Surrogate-model predictions

| formula | functional | remark | work of separation (WoS) [J/m²] |
|---|---|---|---|
| Nb$_3$Te$_4$(10$\bar{1}$0)/GeS(100) interface | ML-estimated r2SCAN+rVV10 | this method failed a lab check: work of separation | 0.77 |
| R-3m NaYS2(0001) on I41/amd YPO4(100) | ML-estimated r2SCAN+rVV10 | - | 0.41 |
| Ir(100)/HfW$_2$(111) interface | ML-estimated r2SCAN+rVV10 | - | 6.97 |
| P63/mmc Ti2AlN(0001) on P42/n Nb3Si(100) | ML-estimated r2SCAN+rVV10 | - | 4.2 |